{"formula": "Ba2YGaTe5", "sg": "Cmc2_1", "case": "at a temperature of 300 K", "xc": "ML-r2SCAN+rVV10", "percentage contribution of tunneling to thermal conductivity": 7.4}
{"formula": "Sr3IrGe3", "sg": "Cmcm", "xc": "ML-DFT-r2SCAN", "imaginary permittivity ε″ at 633 nm": 15.9}
{"formula": "Ba2Pd4InGe", "sg": "P-3m1", "xc": "ML-DFT-r2SCAN", "second-order elastic constant C44 [GPa]": 13.0}
{"formula": "LaPt4Re", "sg": "Cmcm", "xc": "ML-DFT-r2SCAN", "lowest plasma frequency ω_p [eV]": 2.41}
{"formula": "Li2GdTiRhIrGeSi", "sg": "R3m", "xc": "ML-DFT-HSE06", "estimated min. direct gap [eV]": 1.37}
{"formula": "BiInWS6", "sg": "P321", "xc": "ML-DFT-r2SCAN", "highest longitudinal piezoelectric coefficient g [mV m/N]": 32}
{"formula": "Li3FeN2", "sg": "Ibam", "case": "at a temperature of 300 K", "xc": "ML-DFT-r2SCAN", "κ_lat (c axis) [W m-1 K-1]": 17.4}
{"formula": "Zn4As6Ir2RhAu2", "sg": "P2/m", "xc": "ML-r2SCAN+rVV10", "mean atomic volume [Å^3/atom]": 17.7}
{"formula": "Mn21Al6In6RePt6", "sg": "P3m1", "xc": "ML-r2SCAN+rVV10", "atomisation energy per atom [eV/atom]": 4.21}
{"formula": "ReMo3Se8", "sg": "Cc", "xc": "ML-r2SCAN+rVV10", "bandgap pressure coefficient α_P [meV/GPa]": -64}
{"formula": "SrCaTiTaO6", "sg": "F-43m", "xc": "ML-r2SCAN+U", "bulk modulus (K) [GPa]": 186}
{"formula": "magnesium selenide/gallium antimonide, coherently strained to (001)-oriented GaSb", "xc": "ML-HSE06 + spin-orbit coupling", "estimated band gap of MgSe [eV]": 3.21}